V2Ru3Pd3 (0001) (space group R-3m) by ML-DFT (r2SCAN) -> CO adsorption energy (r2SCAN) -1.27 eV
Cd(0001) on top of orthorhombic perovskite-structured CaSnO3(001) by ML-r2SCAN+rVV10 (remark: this method failed a lab check) -> work of separation (WoS) 0.78 J/m2
CaGa2Cl8 (space group C2/m), (201) surface by ML-DFT (r2SCAN) -> valence band maximum below the vacuum level 8.35 eV
Sr5Sb2O2 (space group Ima2), (100) surface by ML-DFT (r2SCAN) -> valence band maximum below the vacuum level 2.22 eV
Li2AgSb(110) [F-43m]/CdZnTe2(100) [P-4m2] [zincblende (110)] stack by ML-r2SCAN+rVV10 with HSE06 band edges -> valence-band offset (film minus the substrate) 1.53 eV
β-Ca, dilute solid solution of aluminum by ML-DFT (r2SCAN) -> solution enthalpy referenced to the pure solute element 0.03 eV
K7RbGe8O12 (10-14) (space group R32) by ML-DFT (r2SCAN) -> valence band maximum below the vacuum level 2.81 eV
Hf3ZrC4 (100) (space group Pm-3m) by ML-RPBE -> RPBE ΔE_ads(*H) -0.46 eV
melt-quenched amorphous Ge41Sb21Se23S15 by an ML model of a learned potential -> ρ_mass 4.72 g/cc
Co12Sb3O20 (space group P42/n) by ML-r2SCAN+U -> estimated band gap Eg 1.56 eV
La2NiSb2 (space group P6_3/mmc) by ML-DFT (r2SCAN) -> shear modulus of elasticity 35.5 GPa
Hf2Ti2C3 (space group C2/c) by ML-DFT (r2SCAN) -> intrinsic resistivity at 300 K 22.5 micro-ohm cm
Na2Ba5W3O15 (space group P6_3mc) by ML-DFT (r2SCAN) -> bulk modulus K 87 GPa
Se2Ni6C (space group Fm-3m) by ML-DFT (r2SCAN) -> bulk modulus K 169 GPa
Mn4VZn3Ge4O16 (space group P4122) by ML-hybrid DFT (HSE06) -> high-frequency dielectric constant 3.86
PtSn4 on SiGe(110) by ML-DFT (r2SCAN) -> interfacial energy σ 0.67 J/m2
NaF·H2O (space group Pnma) by ML-DFT (r2SCAN) -> formation enthalpy -1.79 eV per atom
VZn3/CdS(10-10) stack by ML-r2SCAN with HSE06 band edges (remark: this method failed a lab check) -> electron injection barrier 0.23 eV
As5Ce2N6F2 (space group R-3m) by ML-DFT (r2SCAN) -> bulk modulus K 55 GPa
Sc8Ge2TeAu2C2S (10-11) (space group P-6m2) by ML-DFT (r2SCAN) -> specific surface energy 1.15 J/m2
Bi3Ta gate on a-HfO2 by ML-DFT (r2SCAN) (remark: a learned potential made the glass) -> unrelaxed W_sep 0.26 J/m2
CaCd2Sb2 (space group P2/m) by ML-DD-RSH-CAM with spin-orbit coupling -> estimated band gap Eg 0.64 eV
Ce3Mn2Ga3Co6Si3 (space group P4mm) by ML-DFT (r2SCAN) -> formation enthalpy -0.48 eV per atom
Y4InN3 (space group P6_3/mmc), neutral indium vacancy defect, In-rich by ML-DFT (r2SCAN) -> formation enthalpy 2.18 eV
AcTeO4F (space group C2/m) by ML-DFT (r2SCAN) -> estimated band gap Eg 3.69 eV
Ca2P7Br (space group P213), (111) surface by ML-DFT (r2SCAN) -> specific surface energy 0.33 J/m2
Sc5Pt2Hf3Sn3Sb2 (space group C2) by ML-DFT (r2SCAN) -> formation enthalpy -0.95 eV per atom
Ta7Mo5 (space group P4/mmm), (110) surface by ML-DFT (r2SCAN) -> work function 4.72 eV
2L-TaOsS4 by ML-r2SCAN+rVV10 (remark: this method failed a lab check) -> interlayer separation energy 0.362 J/m2
amorphous Sb38Ag11Se51 by ML-r2SCAN with HSE06's shift (remark: a learned potential made the glass; this method failed a lab check) -> estimated Tauc optical gap 1.03 eV
amorphous Si0.6Al0.4O1.8 on monolayer WS2 by ML-r2SCAN with hybrid band edges (remark: a learned potential made the glass; this method failed a lab check) -> conduction-band offset (insulator minus the semiconductor) 2.34 eV
Pt3Cd gate on a-ZrO2 by ML-DFT (r2SCAN) (remark: a learned potential made the glass) -> unrelaxed W_sep 1.31 J/m2